# ML estimates

Q: What does ML-r²SCAN give for Cd3V2O8 (space group P21/c)?
A: The phonon contribution to the Helmholtz free energy (T = 1000 K) is -261 meV per atom.

Task: estimate the ML-r²SCAN+rVV10 result for ScPSe3 (space group P21/m).
Answer: electron density-of-states effective mass 1.44 mₑ

Task: estimate the ML-r²SCAN + spin-orbit coupling result for KSrH3 (space group Pm-3m).
Answer: VB spin-splitting coefficient α 0.0000 eV Å

Task: estimate the ML-r²SCAN result for Zr2CoPdCu2Zn2 (space group P-4m2).
Answer: Young's modulus E 107 GPa